Values estimated by a neural network for known or invented materials (not first-principles results)

With ML-r2SCAN meta-GGA, we obtain for Mg5Ag5Zn2 (R-3m) (remark: probably metallic, and in good metals electrons carry most of the heat) an amorphous limit of the lattice thermal conductivity of 0.662 W m-1 K-1.
With ML-r2SCAN meta-GGA, we obtain for ZrHf5RbN7 (R3m, #160) (remark: probably metallic, and in good metals electrons carry most of the heat) an amorphous limit of the lattice thermal conductivity of 1.25 W m-1 K-1.
Calculations on WSrBa2O6 (C2/m, #12) with ML-r2SCAN meta-GGA yield an amorphous limit of the lattice thermal conductivity of 0.84 W m-1 K-1.
Calculations on Y7Sb9As3 (P6/mmm) with ML-r²SCAN+rVV10 (remark: probably metallic, and in good metals electrons carry most of the heat) yield an amorphous limit of the lattice thermal conductivity of 0.552 W m-1 K-1.
Calculations on AuPd3Sr2Si4 (P-4m2, #115) with ML-r2SCAN meta-GGA (remark: probably metallic, and in good metals electrons carry most of the heat) yield an amorphous limit of the lattice thermal conductivity of 0.772 W m-1 K-1.
Calculations on Al2SrGeO6 (R-3, #148) with ML-r2SCAN meta-GGA yield an amorphous limit of the lattice thermal conductivity of 1.62 W m-1 K-1.
Calculations on CuAsSe2 (Pnma, #62) with ML-r²SCAN+rVV10 yield an amorphous limit of the lattice thermal conductivity of 0.530 W m-1 K-1.
Calculations on Zr2HfSr3O9 (R3m, #160) with ML-r2SCAN meta-GGA yield an amorphous limit of the lattice thermal conductivity of 1.37 W m-1 K-1.
Calculations on MgMn2P2O8 (P1, #1) with ML-r²SCAN+U yield an amorphous limit of the lattice thermal conductivity of 1.28 W m-1 K-1.
With ML-r2SCAN meta-GGA, we obtain for Rh5Ni4Y7La (Imm2, #44) (remark: probably metallic, and in good metals electrons carry most of the heat) an amorphous limit of the lattice thermal conductivity of 0.618 W m-1 K-1.
Calculations on La4IrSb (P21/m) with ML-r2SCAN meta-GGA (remark: probably metallic, and in good metals electrons carry most of the heat) yield an amorphous limit of the lattice thermal conductivity of 0.333 W m-1 K-1.
With ML-r2SCAN meta-GGA, we obtain for ordered Mg0.5Zn0.5Sc (Pnma, #62) (remark: probably metallic, and in good metals electrons carry most of the heat) an amorphous limit of the lattice thermal conductivity of 0.87 W m-1 K-1.
With ML-r2SCAN meta-GGA, we obtain for Sn4CaCu2 (R-3m, #166) (remark: probably metallic, and in good metals electrons carry most of the heat) an amorphous limit of the lattice thermal conductivity of 0.538 W m-1 K-1.
With ML-r2SCAN meta-GGA, we obtain for IrRuY2NaH12 (P312, #149) an amorphous limit of the lattice thermal conductivity of 1.24 W m-1 K-1.
Calculations on MoV2Ti (Immm, #71) with ML-r2SCAN meta-GGA (remark: probably metallic, and in good metals electrons carry most of the heat) yield an amorphous limit of the lattice thermal conductivity of 1.11 W m-1 K-1.
Calculations on Au7Nb2Ca3O7F25 (C2/c, #15) with ML-r2SCAN meta-GGA yield an amorphous limit of the lattice thermal conductivity of 0.567 W m-1 K-1.